Neural-network predictions (not first-principles results):

Calculations on LiPt2Si4 (P2/m) with ML-r2SCAN meta-GGA yield a highest phonon frequency of 470 cm-1.
With ML-r²SCAN+rVV10, we obtain for NaCaBi (P-62m) a highest phonon frequency of 213 cm-1.
With ML-r²SCAN+U, we obtain for Ni2Ge3O8 (P21/c) a highest phonon frequency of 827 cm-1.
With ML-r2SCAN meta-GGA, we obtain for K3Y14Sn21B2Pt14 (P6/mmm) a highest phonon frequency of 466 cm-1.
With ML-r2SCAN meta-GGA, we obtain for V4ZnCuSb5Se16 (P-3m1) a highest phonon frequency of 280 cm-1.
With ML-r2SCAN meta-GGA, we obtain for CsK3H4O4 (P21) a highest phonon frequency of 3567 cm-1.
Calculations on BaPoO3 (P21/m) with ML-r2SCAN meta-GGA yield a highest phonon frequency of 707 cm-1.
Calculations on Ba2Cu2PuS5 (C2/m) with ML-r2SCAN meta-GGA yield a highest phonon frequency of 324 cm-1.
Calculations on BeSnAs2 (I-42d) with ML-r2SCAN meta-GGA yield a highest phonon frequency of 534 cm-1.
With ML-r2SCAN meta-GGA, we obtain for Pb2(C2O4)Cl2 (C2/m) a highest phonon frequency of 1712 cm-1.
With ML-r2SCAN meta-GGA, we obtain for Zn5Fe9Cu6 (P63/mmc) a highest phonon frequency of 297 cm-1.
With ML-r2SCAN meta-GGA, we obtain for Ca2Ti7O16 (P-4b2) a highest phonon frequency of 931 cm-1.
Calculations on Zr3Rh4B4 (Immm) with ML-r2SCAN meta-GGA yield a highest phonon frequency of 663 cm-1.
With ML-r²SCAN+U, we obtain for CoVSnO6 (P21) a highest phonon frequency of 832 cm-1.
Calculations on Cs6Mo2O7BrF3 (P3m1) with ML-r2SCAN meta-GGA yield a highest phonon frequency of 925 cm-1.
Calculations on Ni2Ti4O9F2 (C2/m) with ML-r2SCAN meta-GGA yield a highest phonon frequency of 861 cm-1.
Calculations on Ni3S2 (R32) with ML-r2SCAN meta-GGA yield a highest phonon frequency of 376 cm-1.
Calculations on CoSi(YO3)2 (R-3) with ML-r²SCAN+U yield a highest phonon frequency of 819 cm-1.
Calculations on TiGeO4 (I4/m) with ML-r2SCAN meta-GGA yield a highest phonon frequency of 874 cm-1.
With ML-r2SCAN meta-GGA, we obtain for TeF2 (Fdd2) a highest phonon frequency of 524 cm-1.
Calculations on Mg3Zr3Al2Sb8Ir6 (I-42d) with ML-r2SCAN meta-GGA yield a highest phonon frequency of 340 cm-1.
With ML-r2SCAN meta-GGA, we obtain for MgBeMn4S8 (I-4m2) a highest phonon frequency of 505 cm-1.
Calculations on Na4Y3Ge3O12I (P-43n) with ML-r2SCAN meta-GGA yield a highest phonon frequency of 854 cm-1.
Calculations on LaScZnSeS3 (I-4m2) with ML-r²SCAN+rVV10 yield a highest phonon frequency of 369 cm-1.